Surrogate-model predictions

formula; theory; remark; result
Pt(111) deposited on TaN-ended ε-Fe2N-type Ta2N(11−21); ML-estimated r²SCAN+rVV10; this method has passed no lab check, and failed one on pairs that react; interfacial cleavage energy 5.04 J/m²
Cmc2_1 WP2(010) on an I4/m Zr5Te4(110) substrate; ML-estimated r²SCAN+rVV10; -; work of separation (WoS) 1.18 J/m²
P2_1/m HfTe3(001) on a Fm-3m PmPo(100) substrate; ML-estimated r²SCAN+rVV10; -; work of separation (WoS) 0.9 J/m²
Ga(010) on MgWO4(−111) (wolframite structure); ML-estimated r²SCAN+rVV10; this method failed a lab check: a work of adhesion's change between two substrates; interfacial cleavage energy 0.67 J/m²
Pm-3n V3Ge(110) on a P4/mmm CoPt(001) substrate; ML-estimated r²SCAN+rVV10; -; work of separation (WoS) 5.57 J/m²
Sb(0001) on YTaO4(010) (M′-fergusonite structure); ML-estimated r²SCAN+rVV10; this method failed a lab check: a work of adhesion's change between two substrates; interfacial cleavage energy 0.34 J/m²
I41/a BaWO4(112) on Cmmm CdUO4(010); ML-estimated r²SCAN+rVV10; -; work of separation (WoS) 0.64 J/m²
P6/mmm Li3N(11-20) on a R-3m YOF(0001) substrate; ML-estimated r²SCAN+rVV10; -; work of separation (WoS) 1.43 J/m²
Pm-3m SrMg(100) on a Fm-3m RbH(110) substrate; ML-estimated r²SCAN+rVV10; this method failed a lab check: work of separation; work of separation (WoS) 0.71 J/m²
P63/mmc InGaO3(11-20) on P-4m2 InGaAs2(001) [zincblende (100)]; ML-estimated r²SCAN+rVV10; -; work of separation (WoS) 1.35 J/m²
Pmmn Cu3Al(001) on an Im-3m Ta(100) substrate; ML-estimated r²SCAN+rVV10; -; work of separation (WoS) 3.6 J/m²
F-43m LiAlSi(110) on Fd-3m Ca2Ta2O7(110); ML-estimated r²SCAN+rVV10; -; work of separation (WoS) 0.74 J/m²
Im-3m Nb(110) on a Pm-3m PbTiO3(110) substrate; ML-estimated r²SCAN+rVV10; this method failed a lab check: work of separation; work of separation (WoS) 3.03 J/m²
Pm-3m RuAl(100) on a Pnma LaAsTe(100) substrate; ML-estimated r²SCAN+rVV10; this method failed a lab check: work of separation; work of separation (WoS) 3.13 J/m²
I4_1md TaP(101) on a Cmcm Hf3AlN(001) substrate; ML-estimated r²SCAN+rVV10; -; work of separation (WoS) 4.76 J/m²
P4_2/nmc HfO2(100) on an Immm Sr2PdO3(001) substrate; ML-estimated r²SCAN+rVV10; -; work of separation (WoS) 1.78 J/m²